Rough figures, taken from calculations and perturbed at random

| formula | symmetry | system | method | remark | transition level above valence band (+2/+1) [eV] |
|---|---|---|---|---|---|
| monoclinic HfO2 | P21/c | F on O's site next to Sr on Hf's site | approximate HSE06 | the host may rearrange around F_O–Sr_Hf(+2); a lower state of F_O–Sr_Hf(+2) may be missing; the host may rearrange around F_O–Sr_Hf(+1) | 0.19 |